Ag2HgGeS4 in No. 121 was studied in ML-r2SCAN and r2SCAN+rVV10, where its electronic polarisability equals 30.7 Å³ per formula unit.
Within ML-HSE06 hybrid DFT, Mg16Zn3CuO20 in Immm is found to have an electronic polarisability of 34.4 Å³ per formula unit.
Within ML-HSE06 hybrid DFT, benitoite-type KCaP3O9 is found to have an electronic polarisability of 14.6 Å³ per formula unit.
Within ML-r2SCAN meta-GGA, Ca5Tm8Ni4O21 in No. 87 is found to have an electronic polarisability of 56.9 Å³ per formula unit.
LaAgP2WO10 in P21/c was studied in ML-r2SCAN meta-GGA, where its electronic polarisability equals 21.2 Å³ per formula unit.
Ag2MgSiSe3O in Cm was studied in ML-r2SCAN meta-GGA, where its electronic polarisability equals 26.1 Å³ per formula unit.
Within ML-HSE06 hybrid DFT, Na5Ga4Si4O16F in I-4 is found to have an electronic polarisability of 28.9 Å³ per formula unit.
Within ML-r2SCAN meta-GGA, diyttrium dioxide sulfide (Y2O2S) in No. 164 is found to have an electronic polarisability of 10.9 Å³ per formula unit.